Estimates for ideal, clean interfaces

## Pm-3m BaMoO3(100) on R-3m CaCN2(01-12)
ML-predicted r²SCAN+rVV10 results
remark: this method failed a lab check: work of separation
ideal work of separation: 1.23 J/m²

## Cmcm YGe3(010) on Pbam Ru5Si3(100)
ML-predicted r²SCAN+rVV10 results
ideal work of separation: 3.81 J/m²

## orthorhombic hafnium disilicide (010) on top of monoclinic niobium triselenide (001)
ML-predicted r²SCAN+rVV10 results
ideal work of separation: 2.01 J/m²

## trigonal platinum diselenide (0001) on top of hexagonal beryllium (0001)
ML-predicted r²SCAN+rVV10 results
ideal work of separation: 0.49 J/m²

## delafossite PtCoO2 (0001) on top of orthorhombic strontium zinc oxide (001)
ML-predicted r²SCAN+rVV10 results
remark: this method failed a lab check: work of separation
ideal work of separation: 2.72 J/m²

## hexagonal niobium nitride (10-11) on top of trigonal tin diselenide (0001)
ML-predicted r²SCAN+rVV10 results
remark: this method failed a lab check: work of separation
ideal work of separation: 2.77 J/m²

## R-3m PdCoO2(0001) on R-3m MoB2(10-14)
ML-predicted r²SCAN+rVV10 results
ideal work of separation: 4.51 J/m²

## fcc silver (100) on top of cubic sodium bromide (110)
ML-predicted r²SCAN+rVV10 results
remark: this method failed a lab check: work of separation
ideal work of separation: 0.48 J/m²

## tetragonal Nb3Si2 (100) on top of monoclinic bismuth oxide (010)
ML-predicted r²SCAN+rVV10 results
remark: this method failed a lab check: work of separation
ideal work of separation: 1.59 J/m²

## cubic tantalum carbide (100) on top of trigonal dititanium oxide (01-11)
ML-predicted r²SCAN+rVV10 results
ideal work of separation: 2.78 J/m²

## rhombohedral Pt2Te3 (0001) on top of orthorhombic chromium monoboride (010)
ML-predicted r²SCAN+rVV10 results
ideal work of separation: 2.09 J/m²

## monoclinic zirconium trisulfide (001) on top of orthorhombic V2MoO8 (010)
ML-predicted r²SCAN+rVV10 results
ideal work of separation: 0.26 J/m²

## Pt3Sn (111)/rutile-type iridium oxide (110) stack
ML-predicted r²SCAN+rVV10 results
remark: this method has passed no lab check, and failed one on pairs that react
ideal work of separation: 2.26 J/m²

## hexagonal titanium diboride (10-12) on top of orthorhombic calcium chloride (110)
ML-predicted r²SCAN+rVV10 results
remark: this method failed a lab check: work of separation
ideal work of separation: 0.93 J/m²

## tetragonal molybdenum disilicide (001) on top of cubic potassium magnesium fluoride (100)
ML-predicted r²SCAN+rVV10 results
remark: this method failed a lab check: work of separation
ideal work of separation: 0.52 J/m²

## orthorhombic calcium bromide (010) on top of orthorhombic barium chloride (100)
ML-predicted r²SCAN+rVV10 results
ideal work of separation: 0.51 J/m²

## rutile ruthenium dioxide (101) on top of monoclinic zinc metasilicate (100)
ML-predicted r²SCAN+rVV10 results
remark: this method failed a lab check: work of separation
ideal work of separation: 1.27 J/m²

## hexagonal zirconium (10-10) on top of fcc thorium (110)
ML-predicted r²SCAN+rVV10 results
ideal work of separation: 2.63 J/m²

## hexagonal hafnium diboride (0001) on top of zinc-blende zinc telluride (111)B
ML-predicted r²SCAN+rVV10 results
remark: this method failed a lab check: work of separation
ideal work of separation: 2.42 J/m²

## Fm-3m PrH2(111) on P63/mmc V2AlC(10-10)
ML-predicted r²SCAN+rVV10 results
ideal work of separation: 1.37 J/m²

## monoclinic Co2Al9 (001) on top of brownmillerite barium indate (100)
ML-predicted r²SCAN+rVV10 results
remark: this method failed a lab check: work of separation
ideal work of separation: 2.68 J/m²

## hexagonal Ti2GaC (10-10) on top of orthorhombic AlGaN2 (010) [wurtzite (10-10)]
ML-predicted r²SCAN+rVV10 results
remark: this method failed a lab check: work of separation
ideal work of separation: 1.61 J/m²

## monoclinic lead sesquioxide (10-1) on top of tetragonal germanium dioxide (100)
ML-predicted r²SCAN+rVV10 results
ideal work of separation: 0.98 J/m²

## P-3m1 CaMg2As2(10-11) on Pnma Sr2Sn(001)
ML-predicted r²SCAN+rVV10 results
ideal work of separation: 0.75 J/m²

## R-3 Mo3Te4(10-11) on Fm-3m Cs2PtCl6(100)
ML-predicted r²SCAN+rVV10 results
remark: this method failed a lab check: work of separation
ideal work of separation: 0.35 J/m²

## hexagonal PtSb (10-10) on top of cubic hafnium nitride (100)
ML-predicted r²SCAN+rVV10 results
ideal work of separation: 1.59 J/m²

## cubic Pd3Sn (100) on top of rhombohedral sodium yttrium sulfide (0001)
ML-predicted r²SCAN+rVV10 results
remark: this method failed a lab check: work of separation
ideal work of separation: 0.64 J/m²

## platinum (111)/cuprite-type cuprous oxide (111) stack
ML-predicted r²SCAN+rVV10 results
remark: this method failed a lab check: a work of adhesion's change between two substrates
ideal work of separation: 2.32 J/m²

## cubic sodium bromide (100) on top of cubic barium zirconate (100)
ML-predicted r²SCAN+rVV10 results
ideal work of separation: 0.95 J/m²

## Pm-3m LaMg(100) on Fm-3m VN(100)
ML-predicted r²SCAN+rVV10 results
ideal work of separation: 1.95 J/m²

## cubic cobalt disilicide (110) on top of fluorite-type praseodymium dihydride (110)
ML-predicted r²SCAN+rVV10 results
ideal work of separation: 2.75 J/m²

## P4/mmm TaRu(101) on P-3m1 PtS2(0001)
ML-predicted r²SCAN+rVV10 results
remark: this method failed a lab check: work of separation
ideal work of separation: 2.25 J/m²